Estimated by a model fitted to DFT

bulk hexagonal BN, Ni atom at an interstitial site beside Sn in place of one B atom; surrogate HSE06; pair binding energy (Sn_B(-1) + Ni_i(0) → Sn_B–Ni_i(-1)): 1.39 eV
α-Al2O3 in R-3c, Be replacing an Al atom next to interstitial Cl; estimated HSE06; energy gain upon Be_Al(0) + Cl_i(+1) → Be_Al–Cl_i(+1): 1.6 eV
low quartz (SiO2), Si replacing an O atom paired with a vacancy on the Si site; ML-HSE06; binding energy (positive if they attract) (Si_O(+3) + v_Si(0) → Si_O–v_Si(+3)): 12.26 eV
alpha-CaF2, vacancy on the F site beside substitutional Ga on the Ca sublattice; ML-predicted HSE06; reaction energy gain for Ga_Ca(-1) + v_F(0) → Ga_Ca–v_F(-1): 1.03 eV
monoclinic HfO2, W on the Hf sublattice and W on the Hf sublattice side by side; ML-HSE06 (remark: shallow levels aren't counted); location of ε(0/-1) above the valence band edge: 4.79 eV
monoclinic ZrO2 in P21/c, first-neighbour pair formed by substitutional Li on the Zr site and the Ta-on-Zr substitution; estimated HSE06; binding energy of the -3 complex: 0.16 eV
HfZrO4 in Pc, Ti on the Zr sublattice directly beside the Se_O substitutional defect, an ordered alloy; ML-predicted HSE06 (remark: shallow levels aren't counted); thermodynamic -1/-2 level above the valence band: 5.04 eV
zinc-blende ZnS, C_S-Na_Zn complex; ML-estimated HSE06; binding energy (Fermi level at the valence band's top): 1.74 eV
TiO2 in P42/mnm, mobile interstitial Sb carrying total charge +1, rutile; ML-predicted r2SCAN; migration barrier: 1.06 eV
bixbyite Y2O3, Y-site W with an adjacent Y vacancy carrying total charge 0; estimated r2SCAN; rate-limiting migration barrier: 3.29 eV
diamond, Si_C substitutional defect with B occupying one C site as its nearest neighbour; ML-estimated HSE06 (remark: shallow levels aren't counted); (+1/0) level measured from the valence band maximum: 0.29 eV
sinoite (Si2N2O), Mg_Si-Cu_i complex; ML-predicted HSE06; energy lowering upon pairing, Mg_Si(-1) + Cu_i(+1) → Mg_Si–Cu_i(0): 2.16 eV
B4 ZnO, Ga-on-O substitution as a nearest neighbour of substitutional N on the O site; ML-HSE06 (remark: shallow levels aren't counted); position of the +2/0 level above the VBM: 1.63 eV
4H-SiC in P63mc, F on the C site next to substitutional K on the Si sublattice; estimated HSE06; binding energy (positive if they attract) (F_C(+1) + K_Si(0) → F_C–K_Si(+1)): 4.8 eV
InGaZnO4 in P2/m, Zr on the In sublattice next to the Cr_i defect, an ordered alloy; estimated HSE06 (remark: shallow levels aren't counted); +2/+1 thermodynamic level (from VBM): 2.36 eV
NiSi in Pnma, O hopping via vacancies, orthorhombic, on Si's site, paired with a vacancy of Si; surrogate r2SCAN; activation energy for migration: 1.62 eV
cubic Sc2O3 in Ia-3, Ti_Sc-Zn_Sc pair; ML-estimated HSE06 (remark: shallow levels aren't counted); energy of the 0/-1 transition below the conduction band bottom: 1.39 eV
tetragonal SrTiO3, Co_i defect next to the Mg-on-Ti substitution; estimated HSE06 (remark: shallow levels aren't counted); ε(0/-1) referenced to the valence band edge: 2.28 eV
In0.5Ga0.5As, with In and Ga in alternate (001) planes (the real alloy is mostly random), C_In-Sn_Ga pair; ML-HSE06; charge-conserving binding energy for C_In(+1) + Sn_Ga(+1) + e⁻ → C_In–Sn_Ga(+1): -0.01 eV
elemental silicon, substitutional Ca impurity neighboring a vanadium interstitial defect; ML-estimated HSE; binding energy of the complex (neutral pair from neutral constituents, positive if bound): 2.16 eV
wurtzite AlN in P63mc, Zn-on-Al substitution as a nearest neighbour of Se occupying one N site; ML-HSE06 (remark: shallow levels aren't counted); thermodynamic +2/0 level above the valence band: 0.78 eV
wurtzite GaN, As occupying one N site with one F atom in an interstitial position as its nearest neighbour; ML-estimated HSE06; binding energy with pair and constituents neutral: 0.71 eV
β-Ga2O3, nearest-neighbour pair of Sn occupying one Ga site and Ni at an interstitial site; ML-HSE06 (remark: shallow levels aren't counted); +3/+2 thermodynamic level (from VBM): 2.04 eV
rutile SnO2 in P42/mnm, Be atom occupying a Sn site paired with N on the O site; ML-estimated HSE06 (remark: shallow levels aren't counted); thermodynamic 0/-2 level above the valence band: 2.05 eV
bulk 2H-WSe2, Be_W-C_W pair; ML-HSE06; pair binding energy (Be_W(-2) + C_W(0) → Be_W–C_W(-2)): 0.34 eV
zinc-blende GaAs in F-43m, S-on-As substitution with interstitial Cr as its nearest neighbour; surrogate HSE06; binding energy (positive if they attract) (Fermi level at mid-gap): -0.1 eV
hexagonal La2O3 in P-3m1, trigonal, migration of the vanadium interstitial, q = +1; surrogate DFT-r2SCAN; migration barrier: 1.35 eV
sphalerite ZnTe, Sc_Zn-Y_Zn pair; ML-HSE06 (remark: shallow levels aren't counted); ε(+2/0) measured down from the conduction band edge: 0.55 eV
rhombohedral LiTaO3, interstitial I in charge state +1; estimated r2SCAN; rate-limiting migration barrier: 1.16 eV
zinc-blende BAs, hydrogen atom at an interstitial site beside indium at a boron site; ML-estimated HSE06; neutral complex dissociation energy: 0.15 eV
MgO in Fm-3m, nearest-neighbour pair of the Mg vacancy and Hf at a site normally held by Mg; estimated HSE06 (remark: shallow levels aren't counted); -1/-2 charge-state transition energy above the VBM: 6.52 eV
2H-WS2 in P63/mmc, nearest-neighbor pair of Sr at a W site and Mo substituting for W; estimated HSE06; binding energy at E_F = mid-gap: -0.12 eV